Neither calculated nor measured, every value below is a machine-learned model's estimate of what the named method would find. Some random noise has been added.

In this work, the segregation energy (final minus initial energy as the dopant leaves the semiconductor interior for the best interface site) for substitutional N located at the SiGe(110)/NbGe2 (CrSi2 type) boundary (remark: an idealized interface) at the estimated r²SCAN level is -2.7 eV.
The separation energy per unit area (after relaxation, impurity kept on the side that minimizes the energy) obtained with estimated r²SCAN+rVV10 for a layer of Pd(001) on a substrate of ZrO2(110) (polar orthorhombic hafnia structure) with a sheet density of 1.3e15 C atoms per cm² sandwiched between them (remark: this method failed a lab check: a work of adhesion's change between two substrates) is about 1.3 J/m^2.
Going by estimated r²SCAN, the best-site segregation energy (interface minus semiconductor interior) for an interface between Cu and Si(100) containing Te occupying one Si site (remark: an idealized interface) should be -1.4 eV.
In the case of the complex formed when a single N interstitial joins a vacant site bordered by four Be in substitutional positions in Ge, the sequential binding energy (energy with which the preformed neutral cluster holds one further neutral interstitial) from estimated HSE is 4.6 eV.
Estimated r²SCAN+rVV10 puts the interfacial work of separation (both surfaces relaxed, impurity retained by the one that binds it more strongly) for the Au(001)/HfO2(111) (baddeleyite structure) boundary decorated with an amount of H equivalent to 0.58 ML (remark: this method failed a lab check: a work of adhesion's change between two substrates) at 0.5 J/m^2.
For an overlayer of Nb(110) on Pb-terminated PbTiO3(100) (tetragonal perovskite structure) with 12.2 atoms of F per square nanometre at the buried interface (remark: this method failed a lab check: a work of adhesion's change between two substrates), we find the estimated r²SCAN+rVV10 relaxed work of adhesion to be 0.37 J/m^2.
Our estimated r²SCAN estimate of the dopant segregation energy (best interface site relative to the semiconductor interior, negative if the interface is preferred) for a single Li interstitial located at the Ge(100)/Lu3Si5 boundary (remark: an idealized interface) is about -0.77 eV.
In the estimated HSE description of Pt on Mg's site next to interstitial Au in MgO (Fm-3m), the binding energy (isolated defects minus complex) for neutral defects is 5.8 eV.
The estimated r²SCAN data give the interface segregation energy (lowest-energy interface site minus semiconductor bulk site) for an interstitial Co atom at the Si(110) face beneath a layer of V3Si (remark: an idealized interface) as about -2.5 eV.
For reference, the estimated r²SCAN+rVV10 work of adhesion (energy per area to part the interface into relaxed surfaces, leaving the impurity where the energy is lower) for the Zn(0001)/Ti-terminated Ti5Si3(10-11) (Mn5Si3 structure) stack with H at 2.5 atoms per nm² between the layers (remark: this method has passed no lab check, and failed one on pairs that react) is 2.3 J/m^2.
